Calculated results with some random noise added

| formula | system | theory | remark | result |
|---|---|---|---|---|
| alpha-Al2O3 | nearest-neighbor pair of N on the O site and a C_Al substitution | approximate HSE06 | C_Al–N_O(-6) can rearrange into a lower defect; C_Al–N_O(-6) has rearranged away from the named sites; some electrons of C_Al–N_O(-6) may be the host's own; C_Al–N_O(-6) may not be converged; the host may rearrange around C_Al–N_O(-6); the host may rearrange around C_Al(-3) | binding energy of the pair in charge state -6 -0.37 eV |
| monoclinic HfO2 | substitutional In on the Hf site in the first coordination shell of Cu at an interstitial site | approximate HSE06 | - | binding energy with pair and constituents neutral 4.54 eV |